Estimated by a model fitted to DFT

Within ML-estimated r²SCAN+rVV10, cubic Cs2TeCl6(110) covered by tetragonal CrO2(100) (remark: this method failed a lab check: work of separation) is found to have a work of separation (WoS) of 0.52 J m-2. Within ML-estimated r²SCAN+rVV10, fcc Cu(110) covered by rhombohedral Zr3O(10-11) is found to have a work of separation (WoS) of 3.39 J m-2.